{"formula": "bilayer La2GeI2", "xc": "ML-r²SCAN+rVV10", "remark": "this method failed a lab check", "work of separation [J/m²]": 0.197}
{"formula": "bilayer La2SnBr2", "xc": "ML-r²SCAN+rVV10", "remark": "this method failed a lab check", "work of separation [J/m²]": 0.221}